Estimates, from a fitted model

# ML-estimated electron effective mass [m₀]; ML-estimated zero-frequency dielectric constant; ML-estimated enthalpy of formation [eV/atom]
GdIO is 4.00 12 -3.0
Pb0.98Sn0.02Se is 0.0489 270 -0.50
Ge0.95Si0.05As is 0.278 16 -0.09
Si0.9N0.1 is 0.290 13 -0.07
In0.56Ga0.44N is 0.115 11 -0.34
Pb0.88Sn0.12Se is 0.0475 290 -0.49
Cd1.45In1.07Sc0.03Sn0.45O4 is 0.200 15 -1.7
Sr3N2 is 0.258 17 -0.70
K2ScCdI7 is 3.44 7.8 -1.3
Cd0.59Sn0.41Se is 0.360 31 -0.53
BaSe0.2O0.8 is 0.56 23 -2.8
AlZn3Ag3Sb4 is 0.155 21 -0.12
Sr2MgWSe6 is 0.76 16 -1.3
PdCl is 1.29 8 -0.47
Sr3Sn2S5 is 0.465 22 -1.6
Pb0.99Eu0.01Te is 0.055 370 -0.38
Ho0.25Er0.75WO4Cl is 1.40 10 -2.8